Predictions of a model fitted to DFT for possibly hypothetical materials:

We ran ML-r²SCAN on a neutral Co vacancy in Zr6In2GaCo6 (I4/mmm) (Co-rich) and found that its defect formation enthalpy ΔH_f is 0.95 eV. When amorphous (SiO2)0.49(WO3)0.33(BaO)0.18 is calculated with ML-r2SCAN with HSE06's shift (remark: a learned potential made the glass; this method failed a lab check), the predicted Tauc-plot optical bandgap is 4.54 eV. When SrIrO3 (P-1) is calculated with ML-r²SCAN, the incompressibility is 113 GPa. We ran ML-HSE06 on Ba2SnB6O12 (R-3) and found that its high-frequency relative permittivity is 2.94. When Cs4BaCa3As4O12 (P1) is calculated with ML-r²SCAN, the ε_∞ (r2SCAN) is 3.05. We ran ML-r2SCAN on a learned potential's paths on N vacancy migration in Hf2ZrInN (P4/mmm) (path: the easiest) and found that its migration barrier is 2.93 eV. We ran ML-r²SCAN on BaSrB6SeO12 (R-3) and found that its static dielectric constant κ is 8.7. When a-Tm0.8In0.2O1.5/GaN is calculated with ML-r2SCAN with hybrid band edges (remark: a learned potential made the glass; this method failed a lab check; 4f levels left out), the conduction-band offset ΔE_c (Tm0.8In0.2O1.5 relative to GaN) is 0.32 eV. We ran ML-r2SCAN with HSE06 band edges on Pm substituting for Bi (Pm_Bi) in bismuth vanadium tetraoxide (Pbcn) (defect formation energy minimized over growth conditions) (remark: further charges may be stable) and found that its ΔH_f (E_F = E_VBM + E_g/2) is 0.20 eV. When Zr3ScBe3Co15P7 (P4/mmm) is calculated with ML-r²SCAN, the bulk resistivity at room temperature is 41.7 μΩ-cm. We ran ML-r²SCAN on Fr3Cs9Sc4F24 (P-1) and found that its incompressibility is 26.4 GPa. We ran ML-HSE06 on Mg3Zn3Cu4S8 (Pbcn) and found that its predicted band gap is 2.54 eV. When the ZnSSe (87.5% Se)/AlAsP (62.5% P) interface on GaAs(110) is calculated with ML-HSE06+SOC (remark: this method failed a lab check), the VBM of ZnS0.125Se0.875 relative to AlAs0.375P0.625 is -0.36 eV. We ran ML-r²SCAN on CrZr3S8 (R-3m) and found that its E_f is -1.47 eV per atom. We ran ML-HSE06 on the (10-1) face of CuAlO(VO4) (P21/c) (from the bulk band edges) and found that its valence band maximum below the vacuum level is 8.58 eV. When scandium(III) fluoride (Pm-3m) is calculated with ML-r2SCAN+U and HSE06, the static dielectric constant κ is 7.2. When CuAu(101)/rhenium diboride-structured ReB2(11−20) is calculated with ML-r2SCAN+rVV10 (remark: this method failed a lab check), the interface separation energy is 3.49 J/m^2. When interstitial Pd in CaPdO2 (C2/m) is calculated with ML-HSE06 (remark: further charges may be stable), the E(0/1-) - E_VBM is 2.14 eV. We ran ML-r2SCAN with HSE06 band edges on V3Pd deposited on Si(001), with Ti segregated at the interface (remark: this method failed a lab check) and found that its Schottky barrier to the conduction band is 0.44 eV. We ran an ML model of a dielectric-dependent hybrid+SOC on the K0.5Na0.5NbO3/LaScO3 interface on AgNb0.75Sb0.25O3(001) (remark: this method failed a lab check) and found that its CBM of LaScO3 relative to K0.5Na0.5NbO3 is 3.23 eV. We ran ML-r²SCAN on PtSn deposited on 6H-SiC(0001) and found that its γ_int is 1.35 J/m^2. We ran ML-r²SCAN on Mg14ZrMn (Amm2) and found that its incompressibility is 43.2 GPa. We ran ML-r²SCAN on amorphous Co81Zr13B6 (at.%) (remark: a learned potential made the glass; the modulus is about 15% above a fully relaxed glass's) and found that its Young's modulus (Y) is 143 GPa. When a (10-14)-oriented calcium titanium trioxide surface (R-3c) (from the bulk band edges) is calculated with ML-r²SCAN, the valence band maximum below the vacuum level is 6.82 eV.